Estimated by a model fitted to DFT

Within ML-estimated HSE06, a complex of silver replacing a silicon atom and substitutional hydrogen on the silicon sublattice in diamond cubic Si (remark: shallow levels aren't counted) is found to have a thermodynamic 0/-1 level above the valence band of 0.44 eV.

Within ML-predicted HSE06, diffusing F interstitials in charge state +1 in wurtzite GaN is found to have a diffusion barrier of 2.16 eV.

The Co interstitial and S at a site normally held by O side by side in bixbyite In2O3 was studied in ML-HSE06 (remark: shallow levels aren't counted), where its ε(+5/+4) referenced to the valence band edge equals 0.46 eV.

A complex of substitutional arsenic on the silicon sublattice and beryllium at a silicon site in α-quartz SiO2 was studied in ML-predicted HSE06, where its pair binding energy at total charge 0 equals 1.55 eV.

Within ML-predicted r2SCAN, Si migration by the vacancy mechanism in TaN (space group P-6m2) (WC-type, on N's site, paired with a vacancy of N) is found to have an activation energy for migration of 5.31 eV.

Within ML-predicted DFT-HSE06, an interstitial vanadium atom adjacent to an Y substitutional on Hf in o-HfO2 (space group Pca21, No. 29) is found to have an Eb for Y(Hf)⁻ + vanadium(i)⁺ -> (Y(Hf)-vanadium(i))⁰ (isolated defects minus complex) of 0.4 eV.

Within ML-predicted HSE06, an extra Mn atom between lattice sites adjacent to the S_O substitutional defect in monoclinic ZrO2 is found to have a binding energy (positive if they attract) (S_O(+4) + Mn_i(+3) → S_O–Mn_i(+7)) of -1.59 eV.

Within ML-HSE06, a nearest-neighbor pair of a P_O substitution and cadmium in place of one aluminum atom in θ-Al2O3 is found to have a binding energy for E_F pinned at mid-gap of 0.23 eV.

Within ML-predicted HSE06, a N_i interstitial paired with a Ni_i interstitial in β-Ga2O3 (remark: shallow levels aren't counted) is found to have a +3/+2 charge-state transition energy above the VBM of 1.47 eV.

Cl on C's site next to N on C's site in 4H-SiC was studied in ML-HSE06 (remark: shallow levels aren't counted), where its position of the +4/+3 level above the VBM equals 1.23 eV.

O substituting for N next to P on the N sublattice in wurtzite AlN was studied in surrogate HSE06 (remark: shallow levels aren't counted), where its +2/+1 level relative to the VBM equals 0.47 eV.

Within ML-estimated HSE06, a complex of a Fe_Zn substitution and silicon at an indium site in InGaZnO4 (space group P2/m) (an ordered alloy) (remark: shallow levels aren't counted) is found to have a +2/+1 charge-state transition energy above the VBM of 1.85 eV.

Within ML-predicted HSE06, substitutional iron on the aluminum sublattice next to an aluminum vacancy in rhombohedral LaAlO3 (remark: shallow levels aren't counted) is found to have an energy of the 0/-1 transition above the valence band top of 1.08 eV.

A complex of Be substituting for Zr and a vacant Zr site in Hf0.5Zr0.5O2 in hafnia's polar orthorhombic form, with Hf and Zr in alternate (001) planes was studied in ML-HSE06, where its binding energy (positive if they attract) (Be_Zr(-2) + v_Zr(-4) → Be_Zr–v_Zr(-6)) equals -0.5 eV.